SrLa<sub>2</sub>CoS<sub>5</sub> in I4/mcm, #140, neutral vacant sulfur site, S-rich conditions
functional: ML-r2SCAN
energy of formation: 3.06 eV

Fe<sub>5</sub>Ge<sub>3</sub>B in P6<sub>3</sub>/mcm, #193, neutral vacant boron site, B-rich conditions
functional: ML-r2SCAN
energy of formation: 0.24 eV

YRh<sub>2</sub>B in P6<sub>2</sub>22, #180, neutral vacant rhodium site, Rh-rich conditions
functional: ML-r2SCAN
energy of formation: 2.34 eV

Ga<sub>5</sub>Ge<sub>2</sub> in P4/mmm, #123, neutral vacant germanium site, Ge-rich conditions
functional: ML-r2SCAN
energy of formation: 0.07 eV